Learned estimates of DFT results for possibly hypothetical materials.

- K<sub>4</sub>ReO<sub>5</sub> [P-1]: ML-DFT (r2SCAN) hole mass 20.2 m_e
- LaNbS<sub>3</sub>(TeS<sub>3</sub>) [P-1]: ML-DFT (r2SCAN) hole mass 2.02 m_e
- RbGdS<sub>2</sub> [R-3m]: ML-r²SCAN+rVV10 hole mass 1.07 m_e
- NaNiRhF<sub>6</sub> [P2<sub>1</sub>/m]: ML-r²SCAN+U hole mass 11.8 m_e
- C<sub>5</sub>H<sub>4</sub>O<sub>2</sub>S<sub>3</sub> [Imm2]: ML-r²SCAN+rVV10 hole mass 3.5 m_e
- Cs<sub>2</sub>AlIn<sub>2</sub>FeO<sub>7</sub> [P1]: ML-DFT (r2SCAN) hole mass 10.5 m_e
- ordered CaLaTiAl<sub>0.5</sub>In<sub>0.5</sub>O<sub>6</sub> [P1]: ML-DFT (r2SCAN) hole mass 3.3 m_e
- ordered InSe<sub>0.5</sub>S<sub>2.5</sub> [P1]: ML-r²SCAN+rVV10, without spin-orbit coupling, averaged at 300 K, over all directions mean hole mass 2.61 mₑ
- Li<sub>2</sub>TbYTe<sub>4</sub> [P2/m]: ML-r²SCAN+rVV10 hole mass 0.54 m_e
- CeTh3O8 [R-3m]: ML-DFT (r2SCAN) hole mass 1.79 m_e
- Tl2GeCl4 [Fdd2]: ML-r²SCAN+rVV10 hole mass 0.79 m_e
- SrIrF<sub>6</sub>·2H<sub>2</sub>O [P2<sub>1</sub>/c]: ML-DFT (r2SCAN) hole mass 17.4 m_e
- Sr<sub>2</sub>HoBiCu<sub>2</sub>O<sub>7</sub> [P-1]: ML-DFT (r2SCAN) hole mass 0.70 m_e
- Cd<sub>2</sub>CaF<sub>6</sub> [Immm]: ML-DFT (r2SCAN) hole mass 3.6 m_e
- CsRbV2P4S16 [P-1]: ML-DFT (r2SCAN) hole mass 6.5 m_e
- SrHf<sub>4</sub>(VO<sub>4</sub>)<sub>6</sub> [R-3]: ML-DFT (r2SCAN) hole mass 11.2 m_e